{"compound": "1L zirconium diselenide/PdBi₂ interface", "method": "ML-r²SCAN+rVV10", "work of separation without relaxation [J/m^2]": 0.46}
{"compound": "Al₉Ba₄Ga₃Sr₈", "space_group": "P6₃/mmc, no. 194", "method": "ML-r²SCAN", "electrical resistivity at 300 K [μΩ cm]": 143}